Estimates for ideal, clean interfaces

Calculations on CrO2 (100) on tetragonal ZrO2 (001) with ML-r2SCAN+rVV10 (remark: this method failed a lab check: work of separation) yield a work of separation of 2.05 J/m².